Rb2KMo3F12 (R-3m) was studied in ML-r²SCAN+U, where its effective mass of electrons equals 1.10 m_e.
KBaAsS4 (P21/m) was studied in ML-r²SCAN+rVV10, where its effective mass of electrons equals 0.81 m_e.
CuCdGeO4 (P4122) was studied in ML-r²SCAN, where its effective mass of electrons equals 4.8 m_e.
Within ML-r²SCAN, Rb2NaNp3O12 (Fd-3m) is found to have an effective mass of electrons of 17.4 m_e.
Within ML-r²SCAN+rVV10, Ge6H5N3 (P21/m) is found to have an effective mass of electrons of 0.51 m_e.
Na3Nb7O19 (R-3m) was studied in ML-r²SCAN, where its effective mass of electrons equals 1.18 m_e.
Fr4Ca3Br10 (I4/mmm) was studied in ML-r²SCAN+rVV10, where its effective mass of electrons equals 0.36 m_e.
Within ML-r²SCAN+U, Li4MgWO6 (C2) is found to have an effective mass of electrons of 2.38 m_e.
Within ML-r²SCAN+rVV10, Sr9Ac2AlSb4N5 (Immm) is found to have an effective mass of electrons of 0.37 m_e.
Within ML-r²SCAN+rVV10, C16H18O2 (C2/c) is found to have an effective mass of electrons of 4.6 m_e.
Within ML-r²SCAN, Ca2PF (Pmmn) is found to have an effective mass of electrons of 0.48 m_e.
Within ML-r²SCAN+rVV10, Cs3Rb3Ga3Te3As5 (P1) is found to have an effective mass of electrons of 0.97 m_e.
Within ML-r²SCAN+rVV10, without spin-orbit coupling, over all directions, ordered LaHfTa0.6Nb0.4O6 (P21/c) is found to have an effective mass of electrons of 2.9 m_e.
Within ML-r²SCAN+rVV10, H35WC27N7 (C2) is found to have an effective mass of electrons of 12.0 m_e.
Mg5Ti9In6Ag4O41 (P-1) was studied in ML-r²SCAN+U, where its effective mass of electrons equals 10.5 m_e.
Cs2LaBiTe4 (P2/m) was studied in ML-r²SCAN+rVV10, where its effective mass of electrons equals 0.34 m_e.
Within ML-r²SCAN+rVV10, SrMg6In2Se6S4 (Cccm) is found to have an effective mass of electrons of 0.34 m_e.
Within ML-r²SCAN+rVV10, C16H20NiO10 (P-1) is found to have an effective mass of electrons of 7.7 m_e.
Within ML-r²SCAN+rVV10, NaCd2GaTe4 (I-42m) is found to have an effective mass of electrons of 0.145 m_e.
Y3ScTa2O11 (R-3) was studied in ML-r²SCAN, where its effective mass of electrons equals 4.0 m_e.
LiZn2In5W2O16 (P1) was studied in ML-r²SCAN, where its effective mass of electrons equals 0.55 m_e.
Within ML-r²SCAN, Sr2CaSiO5 (Pc) is found to have an effective mass of electrons of 0.49 m_e.
ZrV2SnP6Se24 (I-42m) was studied in ML-r²SCAN, where its effective mass of electrons equals 3.0 m_e.
Ba8Sr3ZnW4O24 (P-1) was studied in ML-r²SCAN, where its effective mass of electrons equals 1.38 m_e.